Read every value below as a machine-learned estimate of what the stated method would give, not as a calculation or measurement. Some random noise has been added.

This section concerns Ru on the B sublattice adjacent to a single Ru atom replacing B in cubic BN, whose pair dissociation energy (energy needed to split the neutral pair into isolated neutral defects) in ML-estimated HSE06 is about 0.3 eV.
Density functional theory with ML-estimated HSE06 puts the complex binding energy (sum of the two neutral formation energies minus that of the neutral pair) for a defect pair in rhombohedral LaAlO3 with the Br_O substitutional defect next to one Sn atom in place of a host Al atom at about -0.1 eV.
The table lists the ML-estimated HSE06 neutral complex binding energy for a defect pair in quartz-type GeO2 with Se occupying one O site next to Al on the Ge sublattice as 1.01 eV.
The ML-estimated HSE06 result for the defect-defect binding energy of bulk hexagonal BN with interstitial Nb sitting right next to the Re-on-B substitution (remark: all defects neutral) is 2.3 eV.
